Meanwhile, the ML-estimated C_33 of Rb₃CCl₇ is 22.5 GPa.